Estimates, from a fitted model

compound | ML-estimated energy gap [eV]
La0.75Bi0.25TeBr: 1.16
KLaSiTe4: 1.81
RbSb(SO4)2: 4.62
Al2SiAg2Se6: 2.72
Mg0.08Sr0.92Cl2: 7.36
Y0.3Mn0.7H5Se2O8: 3.86
Cs2VAg0.96Cu0.04S4: 1.76
Rb2ZnGe3Te8: 1.08
Fe0.03Zn2.97O4: 2.56
Ba3Sc(BTe3)3: 1.08
Fm-3m Pb0.25Sn0.75Te: 0.07
ZnH2Se2: 3.47
KTbZnSe3: 2.47
P-62m Zr3Ag2SeS6: 1.59
BeAl1.84Ga0.16O4: 8.51
Pr0.06Nd0.94BiSeSO: 0.56
CuIn0.16Al0.84S2: 2.96
AlRhO3: 2.44
P0.94Ga0.06: 1.26
RbHgSbS3: 2.20
I4/m Rb1.56Ni2.1Ti5.9O16: 2.30
P21/m Nb3Se10Zn: 0.61
Zn2NCl0.61Br0.39: 3.16
Pc Ga4GeSe7: 2.50
AlHf1.6Si0.4H6TeBr3: 2.19
Na2SrCdSb2: 0.76
ScCuSe2: 1.29
Tl1.2Ag0.8Hg3S4: 1.91
NaZn4P3: 1.44
Mg1.31Be1.69P2: 1.75
Cd0.1Mg0.9O: 5.84
CeMoCl0.38Br0.62O4: 2.42